Machine-learning estimates, not calculations

ZrO2 (P42/nmc), O-site N with an adjacent O vacancy in charge state -1, tetragonal; ML-estimated r2SCAN; energy barrier for diffusion (excluding formation): 2.29 eV
zinc-blende AlAs, +1 state of the Ga interstitial; estimated r2SCAN; migration barrier: 1.17 eV
Al2O3 (C2/m), substitutional Mn on the Al sublattice diffusing with a Al vacancy in the -4 charge state, θ-phase; surrogate r2SCAN; energy barrier for diffusion (excluding formation): 2.44 eV
Y2O3, -1 state of vacancy-mediated As_O (V_O partner), bixbyite; ML-estimated r2SCAN; migration enthalpy: 3 eV
zinc-blende ZnS, 0 state of vacancy-assisted Hf on Zn sites (with V_Zn); surrogate HSE06; hopping barrier for long-range diffusion: 1.61 eV
BN (F-43m), K on interstitial sites in the +1 charge state, zinc-blende; surrogate r2SCAN; migration barrier: 1.73 eV
bixbyite Sc2O3, Re on interstitial sites in charge state +2; estimated HSE06; migration barrier: 2.35 eV
YOF (R-3m), substitutional B on the Y sublattice diffusing with a Y vacancy with charge -3, rhombohedral; surrogate HSE06; migration energy: 2.32 eV
SnO (P4/nmm), Pd in interstitial configuration in charge state +2, tetragonal; ML-predicted r2SCAN; long-range migration barrier: 0.86 eV
HfO2 (P21/c), diffusing Al interstitials carrying total charge +1, monoclinic; ML-estimated r2SCAN; migration energy: 2.58 eV
GaP, N_P–V_P pair [-3], zinc-blende; ML-r2SCAN; long-range migration barrier: 2.79 eV
YF3, Re(i) [0], orthorhombic; surrogate HSE06; migration enthalpy: 1.07 eV
ZrSiO4, N(i)(-1), zircon-type; ML-predicted r2SCAN; long-range migration barrier: 1.31 eV
LiTaO3 (R3c), migration of interstitial hydrogen, rhombohedral, charge -1; estimated r2SCAN; migration barrier: 0.92 eV
Cu2O (Pn-3m), Y migration by the interstitial mechanism, cuprite, charge +3; ML-predicted HSE06; activation energy for migration: 0.59 eV
Cu (Fm-3m), C migration by the vacancy mechanism, fcc, on Cu's site, paired with a vacancy of Cu; surrogate r2SCAN; migration enthalpy: 1 eV
Nb, vacancy-mediated Pd_Nb (V_Nb partner), bcc; surrogate r2SCAN; migration barrier: 1.25 eV
Al (Fm-3m), vacancy-mediated sulfur diffusion, fcc, on Al's site, paired with a vacancy of Al; ML-predicted r2SCAN; kinetic barrier to long-range diffusion: 1.12 eV
AlN (aluminum nitride) (P6₃mc, #186), interstitial vanadium diffusion, wurtzite, q=0; surrogate HSE06; migration barrier: 1.89 eV
BeO (P63mc), F migration by the vacancy mechanism, wurtzite, on O's site, paired with a vacancy of O, charge +1; ML-predicted HSE06; kinetic barrier to long-range diffusion: 4.72 eV
SiC, Ta interstitial in charge state +5, 3C; ML-predicted r2SCAN; activation energy for migration: 3.19 eV
Si3N4, C substituting N and migrating via a N vacancy, q = +2, β-phase; estimated HSE06; activation energy for migration: 3.95 eV
CaF2 (Fm-3m), interstitial Be diffusion, fluorite-type, charge +2; ML-r2SCAN; migration enthalpy: 0.96 eV
C (Fd-3m), Fe_C–V_C complex in the +3 charge state, diamond-cubic; ML-estimated r2SCAN; migration barrier: 7.74 eV